amorphous Co78Fe14Zr5Sc3 | ML-r2SCAN (remark: a learned potential made the glass; the modulus is about 15% above a fully relaxed glass's) | modulus of elasticity in tension 148 GPa
amorphous Zn69Ge20W11 oxide | ML-r2SCAN+rVV10 (remark: a learned potential made the glass) | modulus of elasticity in tension 78 GPa
amorphous Cu–Ta (83 at.% Cu and 17 at.% Ta) | ML-r2SCAN (remark: a learned potential made the glass; the modulus is about 15% above a fully relaxed glass's) | modulus of elasticity in tension 103 GPa
amorphous In-Sn-Ga-O (cation ratio In:Sn:Ga = 54:38:8) | ML-r2SCAN+rVV10 (remark: a learned potential made the glass) | modulus of elasticity in tension 116 GPa
amorphous SiBC (atomic ratio Si:B:C = 49:29:22, density 2.492 g/cm³) | ML-r2SCAN+rVV10 (remark: a learned potential made the glass) | modulus of elasticity in tension 185 GPa
amorphous B59Ca34Al7 oxide | ML-r2SCAN+rVV10 (remark: a learned potential made the glass) | modulus of elasticity in tension 63 GPa
amorphous Ca–Sc–B–P (55 at.% Ca, 11 at.% Sc, 29 at.% B and 5 at.% P) | ML-r2SCAN (remark: a learned potential made the glass; the modulus is about 15% above a fully relaxed glass's) | modulus of elasticity in tension 28.2 GPa
amorphous HfMgAlOx (Hf:Mg:Al = 63:33:4) | ML-r2SCAN+rVV10 (remark: a learned potential made the glass) | modulus of elasticity in tension 145 GPa